{"compound": "trigonal LaCa3H9", "space_group": "P3m1, trigonal", "method": "ML-G0W0 with spin-orbit coupling", "estimated band gap [eV]": 2.80}
{"compound": "triclinic GaInBa3N4", "space_group": "P-1, triclinic", "method": "ML-r2SCAN", "hole mass [m_e]": 1.84}
{"compound": "rhombohedral SnScBC", "space_group": "R3m, rhombohedral", "method": "ML-r2SCAN", "energy of formation [eV/atom]": -0.45}
{"compound": "monoclinic SiMoWO5", "space_group": "P2_1/c, monoclinic", "method": "ML-r2SCAN", "bulk modulus [GPa]": 178}
{"compound": "Mo3Ta on amorphous SiO2", "method": "ML-r2SCAN", "remark": "a learned potential made the glass; this method failed a lab check", "effective work function [eV]": 3.99}
{"compound": "tetragonal Al3Cu2Ni", "space_group": "P4/mmm, tetragonal", "method": "ML-r2SCAN", "estimated band gap [eV]": 0.00}
{"compound": "monoclinic RbOH·3H2O", "space_group": "P2_1/c, monoclinic", "system": "vacant Rb site (VRb)", "method": "ML-HSE06", "remark": "further charges may be stable", "transition level above valence band (0/-1) [eV]": 1.31}
{"compound": "a-In0.62La0.17Zn0.15W0.06O1.515", "method": "ML-r2SCAN with HSE06's shift", "remark": "a learned potential made the glass; this method failed a lab check", "estimated Tauc gap [eV]": 2.92}